According to ML-r²SCAN, a film of crystalline Zr3NbC4 on a-Al2O3 (remark: a learned potential made the glass) has an unrelaxed work of adhesion of 1.38 J m⁻².
At the ML-r²SCAN level, Zn7Cd5O12 (P-3m1, No. 164) shows a high-frequency dielectric constant ε∞ (r2SCAN) of 5.56.
According to ML-r²SCAN, a film of Ag3Ti on a-SiO2 (remark: a learned potential made the glass; this method failed a lab check) has an EWF of 3.93 eV.
At the ML-r²SCAN level, Y3WO6(BO3) (P6_3, No. 173) shows an effective mass of electrons of 3.4 mₑ.
At the ML-HSE level, Li3Ti2Nb3S13 (C2/m, No. 12) shows a predicted bandgap of 0.89 eV.
According to ML-r²SCAN, a-SiO2/(Ba,Sc)Ox/a-HfO2 (Ba:Sc = 50:50 in the interlayer) (remark: a learned potential made the glass; this method failed a lab check; the HfO2 is largely crystalline) has a shift in threshold voltage of -0.869 V.
According to ML-r²SCAN+rVV10, NaSrSnNbO6 (P-42_1m, No. 113) has an effective mass of holes of 2.58 mₑ.
At the ML-r²SCAN level, cesium hexafluorostannate (Cs2SnF6) (P-3m1, No. 164) shows an effective mass of holes of 22.9 mₑ.